Within ML-r2SCAN+U, ReOF2 (P21/c) is found to have a bulk modulus −V(∂P/∂V) of 40 GPa.